Estimated by a model fitted to DFT

* wurtzite AlN, interstitial H paired with an extra, interstitial Mn atom: estimated HSE06 complex binding energy, H_i(+1) + Mn_i(0) → H_i–Mn_i(+1) 1.36 eV
* baddeleyite-type HfO2, Re_Hf-Fe_i pair: estimated HSE06 (remark: shallow levels aren't counted) ε(0/-1) referenced to the valence band edge 4.61 eV
* ZnTe, Zn-site As with an adjacent Zn vacancy with charge +1, zinc-blende: estimated r2SCAN energy barrier for diffusion (excluding formation) 1.91 eV
* fluorite CaF2, Ti_Ca-Zr_Ca complex: surrogate HSE06 defect-pair binding energy for Ti_Ca(-1) + Zr_Ca(0) → Ti_Ca–Zr_Ca(-1) 0.76 eV
* 4H-SiC [P63mc], Mg_Si substitution next to a Co atom at an interstitial site: ML-predicted HSE06 (remark: shallow levels aren't counted) position of the +1/0 level above the VBM 0.36 eV
* zinc-blende GaSb [F-43m], nearest-neighbor pair of interstitial H and S on the Sb site: ML-HSE06 (remark: shallow levels aren't counted) location of ε(+2/0) above the valence band edge 0.11 eV
* silicon (Si), pair made of a N interstitial and a vanadium interstitial: ML-estimated HSE06 Eb (positive = bound) for EF = Ev + Eg/2 2.13 eV
* In0.5Ga0.5As, with In and Ga in alternate (001) planes (the real alloy is mostly random), complex of one Mo atom in place of a host Ga atom and K on the Ga sublattice at nearest-neighbour separation: ML-estimated HSE06 (remark: shallow levels aren't counted) 0/-1 level below the conduction band minimum 0.45 eV
* rock-salt MgO, missing Mg atom paired with a Fe atom at an interstitial site: surrogate HSE06 binding energy associated with v_Mg(-2) + Fe_i(+2) → v_Mg–Fe_i(0) 3.33 eV
* monoclinic ZrO2 [P21/c], substitutional P on the Zr site adjacent to Be on the Zr sublattice: ML-predicted HSE06 charge-conserving binding energy for Be_Zr(-2) + P_Zr(+1) → Be_Zr–P_Zr(-1) 1.08 eV
* wurtzite GaN, Sn-on-Ga substitution directly beside a single Ta atom replacing Ga: estimated HSE06 (remark: shallow levels aren't counted) (+2/+1) level measured from the valence band maximum 2.46 eV
* bixbyite Y2O3, first-neighbour pair formed by one Cu atom in place of a host Y atom and Ga substituting for O: surrogate HSE06 (remark: shallow levels aren't counted) depth of the +3/+1 level below the CBM 3.48 eV
* α-Al2O3, 0 state of the interstitial Mo atom: ML-r2SCAN rate-limiting migration barrier 2.54 eV
* zinc-blende SiGe [F-43m], complex of silver replacing a silicon atom and an extra, interstitial germanium atom, an ordered alloy: surrogate HSE06 neutral-state association energy 1.59 eV
* wurtzite BeO, nearest-neighbor pair of a Ti_Be substitution and substitutional Ca on the Be sublattice: ML-HSE06 binding energy for E_F pinned at the valence band's top -0.24 eV
* α-SnO [P4/nmm], single W atom replacing Sn and W at a site normally held by Sn side by side: estimated HSE06 equilibrium binding energy at the conduction band's bottom 0.44 eV
* rutile SnO2, one Se atom in place of a host O atom and a vacant Sn site side by side: ML-predicted HSE06 (remark: shallow levels aren't counted) E(+4/+3) − E_VBM 0.51 eV
* Ni [Fm-3m], As_Ni + V_Ni complex, fcc: ML-estimated r2SCAN migration barrier 1.25 eV
* bulk 2H-WS2, Be on W's site next to Ti on W's site: ML-estimated HSE06 (remark: shallow levels aren't counted) transition level above valence band (-1/-2) 0.75 eV
* hafnon, HfSiO4, single Be interstitial with the B_Si substitutional defect as its nearest neighbour: ML-HSE06 binding energy (positive if they attract) (Fermi level at the conduction band's bottom) -0.66 eV
* diamond, mobile interstitial Sb carrying total charge -1: estimated r2SCAN migration energy 5.9 eV
* β-Ga2O3, complex of carbon on the oxygen site and a vacancy on the gallium site: ML-predicted HSE06 (remark: shallow levels aren't counted) energy of the -1/-3 transition above the valence band top 4.07 eV
* 2H-MoS2 [P63/mmc], Ti at a site normally held by Mo paired with one Mg atom in place of a host Mo atom at nearest-neighbour distance: surrogate HSE06 (remark: shallow levels aren't counted) transition level below conduction band (-2/-3) 0.25 eV
* bixbyite In2O3 [Ia-3], Zr substituting for In beside a Be atom occupying an In site: surrogate HSE06 (remark: shallow levels aren't counted) energy of the +1/0 transition above the valence band top 0.82 eV
* zinc-blende GaAs, As substituting for Ga paired with Ni at a Ga site: ML-estimated HSE06 (remark: shallow levels aren't counted) thermodynamic charge transition level (+1/0) from the valence band 0.71 eV
* InGaZnO4 [P2/m], substitutional Al on the In sublattice next to Mg on the Ga site, an ordered alloy: ML-estimated HSE06 (remark: shallow levels aren't counted) ε(0/-1) − E_V 0.54 eV
* 2H-WSe2 [P63/mmc], Re on W's site next to Ti on W's site: ML-estimated HSE06 (remark: shallow levels aren't counted) ε(0/-1) referenced to the valence band edge 0.28 eV
* diamond-cubic Ge [Fd-3m], Ag_Ge-Al_Ge pair: estimated HSE06 (remark: shallow levels aren't counted) distance of the -1/-2 level below the conduction band 0.29 eV
* cubic BN, interstitial F next to interstitial Li: surrogate HSE06 (remark: shallow levels aren't counted) (+1/0) level measured from the valence band maximum 0.63 eV
* rutile TiO2, 1NN complex of Zn at a site normally held by Ti with an extra Ni atom between lattice sites: ML-predicted HSE06 (remark: shallow levels aren't counted) transition level above valence band (+3/+2) 0.1 eV